All results below come from a machine-learned surrogate that estimates what the named method would give; none is a calculation or measurement. Some random noise has been added.

With the estimated HSE06 functional, the interstitial-to-cluster binding energy for the Cu interstitial bound to the vacancy-dopant cluster Be3V in Si (Fd-3m) (remark: all defects neutral) works out to 2.05 eV.
For SiGe, ordered as zinc blende (the real alloy is random) containing substitutional S on the Si site and substitutional Pd on the Si site as nearest neighbours, the estimated HSE06 neutral complex binding energy is 1.3 eV.
The estimated HSE06 functional places the total neutral-cluster binding energy for the vacancy-centred Bi2NV cluster in Ge at about 4.84 eV.
Estimated pair dissociation energy (energy needed to split the neutral pair into isolated neutral defects) for Hf on the Ge sublattice paired with a single Nb atom replacing Ge at nearest-neighbour distance in SiGe, ordered as zinc blende (the real alloy is random) (estimated HSE06): 0.72 eV.
The entry for Cl at a site normally held by Si as a nearest neighbour of Cr occupying one Si site in silicon records the estimated HSE06 pair binding strength (energy by which the neutral pair lies below its separate neutral constituents) as about 1.9 eV.
For the pairwise binding energy for As occupying one Si site immediately neighbouring a single O atom replacing Ge in SiGe, ordered as zinc blende (the real alloy is random) (remark: all defects neutral), the estimated HSE06 value is 1.2 eV.
Applied to a complex of one Bi atom in place of a host Ge atom and Hf occupying one Si site at nearest-neighbour separation in SiGe, ordered as zinc blende (the real alloy is random), estimated HSE06 gives the neutral binding energy (referenced to the two isolated neutral defects, positive if pairing is favoured) as 1.4 eV.
If estimated HSE06 is used for a pair of adjacent defects in Si comprising the F-on-Si substitution and an extra vanadium atom between lattice sites, the resulting binding energy (energy released when two neutral defects form a neutral pair) is 2.8 eV.
With estimated HSE06, the defect-defect binding energy for Sb substituting for Ge paired with Ta at an interstitial site at nearest-neighbour distance in SiGe (F-43m) (remark: all defects neutral) is about 0.3 eV.
In the estimated HSE06 description of Ge with Cl at a site normally held by Ge sitting right next to substitutional Zr, the binding energy (drop in energy from two distant neutral defects to one neutral pair) is 2.66 eV.
